formula; space group; system; method; remark; result
monoclinic Mg13Co; C2/m; -; ML-DFT (r2SCAN); -; incompressibility 41.8 GPa
triclinic BaMg4Sn3HgS9; P1; -; ML-DFT (r2SCAN); -; high-frequency dielectric constant ε∞ (r2SCAN) 6.17
monoclinic YSI; P21/m; -; ML-r2SCAN+rVV10; -; incompressibility 22.0 GPa
rhombohedral K6Y5As3Se4S12; R-3; -; ML-r2SCAN+rVV10; -; shear elastic modulus 17.1 GPa
GdTaO4(001)/CsO(010) heterointerface, lattice match 2; -; -; ML-r2SCAN+rVV10 with HSE06 band edges; 4f levels left out; VBM of the film relative to the substrate -3.13 eV
Pb4Ge3TiO12; P21; -; ML-hybrid DFT (HSE06); -; formation energy -1.70 eV/atom
monoclinic Mg2ZnCdS4; Pm; neutral sulfur vacancy defect, S-rich; ML-r2SCAN+rVV10; -; defect formation energy 3.30 eV
interface between crystalline ReZr and amorphous ZrO2, interfacial oxygen 4.5 nm⁻²; -; -; ML-DFT (r2SCAN); a learned potential made the glass; work of adhesion Wad for rigid separation 4.20 J m-2
ScGe2; P6222; Ge and Sc on each other's sites, charge: 0; ML-DFT (r2SCAN); -; formation energy of a close antisite pair 2.89 eV
tetragonal LiPaPd6; P4/mmm; -; ML-DFT-LDA; -; shear elastic modulus 61 GPa
amorphous Si7Ge3S90; -; -; an ML model of a learned potential; -; density (d) 1.94 g cm⁻³
(001) monoclinic CrHfTiO7 surface; P2/c; from the bulk band edges; ML-hybrid DFT (HSE06); -; valence band maximum below the vacuum level 9.29 eV
cubic Cu3MoTe4; P-43m; -; ML-r2SCAN+rVV10; -; shear elastic modulus 17.0 GPa
(01-12) rhombohedral Y5Zr3N8 surface; R-3m; -; ML-DFT (r2SCAN); -; *H2O adsorption energy ΔE from r2SCAN -0.86 eV
Rh(111)/LaAlO3(10−14) interface; -; -; ML-r2SCAN+rVV10 with HSE06 band edges; -; Schottky barrier height for electrons 2.04 eV
In3AlN4; P-43m; C on N's site; ML-r2SCAN with HSE06 band edges; further charges may be stable; acceptor ionization energy (0/−) 1.09 eV